Estimates, from a fitted model

Columns: ML-estimated forbidden gap [electron-volts]; ML-estimated melting point [kelvin]; ML-estimated bulk modulus [GPa]
Ge₀.₈Ti₀.₂O₂: 3.8 1433 200
Rb2Zn5As3.6P0.4 (space group Cmcm): 1.0 1212 39.5
La0.8Y0.2N: 1.4 2249 125
GePb₄S₄F₄: 2.4 956 44.6
Y1.29Nb0.71O3: 1.3 2278 154
Ti₀.₀₂V₀.₉₈Zn₂BiO₆: 2.5 1169 77
Al₄Hg₂PdSe₉: 1.9 1173 35.0
K5EuCdCl9: 3.5 903 21.3
As₈Li₁₆OTa₂: 1.5 1257 40.8
HfS₁.₁Se₀.₉: 1.6 1679 37.6
K2La2Sb1.98Bi0.02S9: 2.1 1078 27.7
Mg₂HoAlSe₅: 2.7 1447 53
K₆Mn(SO₅)₂: 4.5 1044 38.7
monoclinic Ba₂P₁.₂₈Sb₀.₇₂S₅ (space group P2₁, #4): 2.6 1254 29.5
AlSe: 2.3 1375 30.1
Sr3Se4: 1.9 1451 41.9
SeO: 3.1 496 18.6
Ag₂Te₀.₉₉S₀.₀₁: 0.06 1167 61
Na2SnTe2O: 1.5 834 22.7
W₀.₉₆Ta₀.₀₄Se₂: 1.5 1652 51
F₂: 6.1 78.0 4.01
La1.8Bi0.2S3: 2.1 1819 74
LaH3.99Na0.01C2SO8: 6.4 726 43.2
Sn₀.₃₅Ge₀.₆₅Se: 1.0 847 36.0
Nd₃AsS₅Br₂: 2.5 1317 45.3
KCdSbSe3: 1.7 871 20.4
BaTi₀.₁Zr₀.₉O₃: 4.1 2630 151
ScAgS₂: 2.1 1510 69
LiBaRhF6: 3.2 1063 48.6
AlTlTe₂: 1.3 1146 23.0
Tb₂SiZnO₆: 5.6 1876 166
SrGdAgSe₃: 2.1 1514 50